Calculated results with some random noise added

* baddeleyite-type hafnium(IV) oxide, Sr substitutional on Hf neighboring a Sr substitutional on Hf (Sr_Hf–Sr_Hf): approximate HSE06 (remark: the host may rearrange around Sr_Hf–Sr_Hf(0); the host may rearrange around Sr_Hf(0)) E_bind (Sr_Hf⁰ + Sr_Hf⁰ ⇌ (Sr_Hf-Sr_Hf)⁰, positive means attraction) 1.36 eV
* Al2O3 (C2/m), Mn migration by the interstitial mechanism, θ-phase, charge 0, unpaired electrons: 3: approximate r2SCAN migration energy (Em) parallel to [0 1 0] 0.52 eV
* elemental silicon, vacancy-mediated B diffusion on the Si sublattice, q = -1, unpaired electrons: 2: approximate r2SCAN Em (3D) 2.34 eV
* gallium mononitride, Ca substitutional on Ga neighboring a Mn substitutional on Ga (Ca_Ga–Mn_Ga): approximate HSE06 E_bind (Fermi level at the conduction band minimum, positive means attraction) -0.71 eV
* 4H-SiC (P63mc), interstitial C next to interstitial C: approximate HSE06 (+2/+1) level relative to the valence band maximum 0.68 eV
* aluminium nitride, Be substitutional on Al neighboring a Ga substitutional on Al (Be_Al–Ga_Al): approximate HSE06 E_bind (neutral pair from neutral constituents, positive means attraction) 0.32 eV
* indium gallium zinc oxide (P2/m, monoclinic), Zn on the Ga site neighboring the O vacancy (Zn_Ga–V_O), alloy in an ordered configuration: approximate HSE06 (+1/−1) level relative to the valence band maximum 3.04 eV